Estimates, from a fitted model

For each compound: ML-estimated bandgap [electronvolts]; ML-estimated Debye temperature Θ_D [K]
In₀.₆₄Rh₀.₃₆N is 0.85 394
Sr₂As₁.₅P₀.₅O₇ is 4.98 396
Rb₂OsBr₃Cl₃ is 1.65 125
Na2ZrF2(SeO3)2 is 4.73 320
SnTe₀.₉₉O₀.₀₁ is 0.21 200
TiCo0.95Ni0.05Sb is 0.90 416
SrGdClO2 is 5.43 316
RbTiBr₃ is 1.86 146
Sr₈.₀₀₇Ge₂.₀₄₃Bi₇.₈₈₉Sc₀.₀₆Se₂₄ is 0.71 192
Ba₂TbAlSe₅ is 2.51 219
KTaSe2O7 is 4.52 277
BiB(SbO₄)₂ is 3.03 378
Rb₂SnGeBr₆ (No. 221) is 1.92 144
Rb3AsS3 is 2.96 168
Cd₃MoS₂O₁₀ is 3.92 274
HGe₂N₃ (No. 36) is 3.93 575
NaB₃S₅ is 3.19 294
N₇.₅P₄Br₅.₈₈Cl₀.₁₂ is 3.68 188
AsCu₂H₁₂Cl₅O₄ is 3.03 254
Cd₃Hg₂S₄Se is 1.35 181
V₀.₂Cr₀.₈SiTe₃ is 0.37 215
Na₅Al₂Co₂O₈ is 2.77 453
SiS₀.₂O₁.₈ is 6.97 524
YCuSe₂ is 1.84 235